Task: estimate the ML-r2SCAN+rVV10 result for tetragonal P2 Se2 Zn5 (P-4m2).
Answer: mean electron effective mass 0.16 m_e

Task: estimate the ML-r2SCAN result for K2Rb4Ta2N2O11 (P1).
Answer: mean electron effective mass 16 m_e